These calculated values have been blurred a little, so none is exact

* wurtzite AlN, carbon in place of one nitrogen atom next to a V_Al vacancy: approximate HSE06 (remark: C_N–v_Al(+4) can rearrange into a lower defect; C_N–v_Al(+4) may not be converged; C_N–v_Al can rearrange into a lower defect; v_Al can rearrange into a lower defect) binding energy of the complex formed via C_N(+3) + v_Al(+1) → C_N–v_Al(+4) 7.22 eV
* Pt, Pt-site Cr with an adjacent Pt vacancy, fcc: approximate r2SCAN (remark: In r2SCAN the guest polarises the host, so that the supercell has 14 Bohr magnetons at the lowest form, and 8 at the saddle) kinetic barrier to long-range diffusion (in all three dimensions) 1.61 eV
* baddeleyite-type HfO2, complex of In in place of one Hf atom and interstitial Cu: approximate HSE06 binding energy evaluated at mid-gap 0.34 eV
* TaC, interstitial N atom, rock-salt: approximate r2SCAN long-range migration barrier (in all three dimensions) 1.2 eV
* HfZrO4 (Pc), C interstitial, q = -2, ordered ferroelectric: approximate r2SCAN migration barrier (along [1 0 0]) 1.15 eV
* InP, interstitial W atoms [+1], zinc-blende, unpaired electrons: 1: approximate HSE06 (remark: The search reached its limit of time before it had tried every likely hop, so a lower path is likelier than usual; If the spin changes on the way, to 3 unpaired electrons, the barrier in r2SCAN could be as low as 0.95 eV; If the spin changes on the way, to 3 unpaired electrons, the barrier in HSE06 could be as low as 0.78 eV) migration enthalpy (in all three dimensions) 1.07 eV
* hexagonal La2O3, vacancy on the O sublattice directly beside a vacancy on the La sublattice: approximate HSE06 (remark: v_La–v_O(-5) may not be converged) binding energy of the -5 complex -0.48 eV
* C54 TiSi2, Ru_Ti–V_Ti pair: approximate r2SCAN hopping barrier for long-range diffusion (along [0 1 1]) 4.45 eV
* 2H-WS2, vacancy on the sulfur site beside a missing sulfur atom: approximate HSE06 binding energy with pair and constituents neutral 0.02 eV
* Mo (Im-3m), substitutional Cu on the Mo sublattice diffusing with a Mo vacancy, bcc: approximate r2SCAN energy barrier for diffusion (excluding formation) (in all three dimensions) 1.35 eV
* Si2N2O, N-site C with an adjacent N vacancy carrying total charge 0, orthorhombic: approximate r2SCAN hopping barrier for long-range diffusion (along [0 0 1]) 5.47 eV
* α-Al2O3 (R-3c), nearest-neighbour configuration of the C-on-O substitution and one La atom in place of a host Al atom: approximate HSE06 (remark: the host may rearrange around C_O–La_Al(+2)) position of the +2/0 level above the VBM 3.66 eV
* LiTaO3, mobile interstitial Pt [0], rhombohedral: approximate HSE06 diffusion barrier (along [2 1 1]) 0.59 eV
* bixbyite Sc2O3, magnesium atom occupying a scandium site next to a vacant scandium site: approximate HSE06 binding energy of the complex formed via Mg_Sc(-1) + v_Sc(0) → Mg_Sc–v_Sc(-1) 0.27 eV
* low quartz (SiO2), nearest-neighbour pair of one H atom in an interstitial position and C on the O sublattice: approximate HSE06 (remark: the host may rearrange around C_O–H_i(-3); C_O–H_i(-3) may not be converged; at or just beyond a band edge in HSE06) -1/-3 charge-state transition energy above the VBM 8.41 eV
* cubic GaAs, Be_Ga-V_As complex: approximate HSE06 (remark: v_As can rearrange into a lower defect) neutral binding energy 0.99 eV
* α-CaF2, O on F's site next to a vacancy of F: approximate HSE06 (remark: the host may rearrange around O_F–v_F(+2)) ε(+2/+1) − E_V 1.36 eV
* diamond, nearest-neighbour configuration of an empty C lattice site and one S atom in place of a host C atom: approximate HSE06 energy lowering upon pairing, S_C(0) + v_C(-1) → S_C–v_C(-1) 9.67 eV
* rock-salt magnesia, interstitial vanadium diffusion, +2 charge state, unpaired electrons: 3: approximate HSE06 (remark: In r2SCAN a form with the displaced host atom further from the guest, or the host further rearranged, lies up to 0.2 eV below the lowest compact form) Em (3D) 0.77 eV
* ZrO2, Pt_i with charge 0, monoclinic: approximate HSE06 (remark: The lowest form's or the saddle's largest moves, in the smaller cell and then in HSE06, add up to over 0.8 Å, so HSE06's value is less sure) migration enthalpy (within the (1 0 0) plane) 2.24 eV
* zinc-blende ZnSe, In on the Zn site beside Cl replacing a Se atom: approximate HSE06 complex binding energy for total charge 0 1.13 eV
* 4H-SiC (P63mc), Si replacing a C atom next to an extra, interstitial N atom: approximate HSE06 (remark: Si_C–N_i can rearrange into a lower defect) +1/-1 thermodynamic level below the CBM 0.78 eV
* bixbyite In2O3 (Ia-3), C on O's site next to interstitial H: approximate HSE06 (remark: the host may rearrange around C_O–H_i(+5); C_O–H_i(+5) may not be converged; C_O(+6) may not be converged) binding energy with the Fermi level at mid-gap -0.96 eV
* AlAs (F-43m), C migration by the interstitial mechanism, zinc-blende, charge -2: approximate r2SCAN energy barrier for diffusion (excluding formation) (in all three dimensions) 1.33 eV